glassy zirconium hafnium oxynitride (Hf/(Zr+Hf) = 0.33, N/(N+O) = 0.27) was studied in ML-r²SCAN (remark: a learned potential made the glass), where its DC dielectric constant equals 26.0. Within ML-r²SCAN, glassy S0.46Se0.28Ge0.15Zr0.11 (remark: a learned potential made the glass) is found to have a DC dielectric constant of 8.4. Within ML-r²SCAN, glassy Ge0.42Ga0.24As0.21Te0.13 (remark: a learned potential made the glass) is found to have a DC dielectric constant of 20.4. Within ML-r²SCAN, glassy Si0.44Ga0.31Nb0.25O1.97 (remark: a learned potential made the glass) is found to have a DC dielectric constant of 7.7. Within ML-r²SCAN, amorphous Ge34S17Te24Se25 (remark: a learned potential made the glass) is found to have a DC dielectric constant of 12.8. glassy Al0.39Nb0.28Hf0.23Zr0.1O1.94 was studied in ML-r²SCAN (remark: a learned potential made the glass), where its DC dielectric constant equals 16.3. Within ML-r²SCAN, amorphous Zn69Ga16Mg15 oxide (remark: a learned potential made the glass) is found to have a DC dielectric constant of 11.6. amorphous In81Ag11Zn8 oxide was studied in ML-r²SCAN (remark: a learned potential made the glass), where its DC dielectric constant equals 16.2.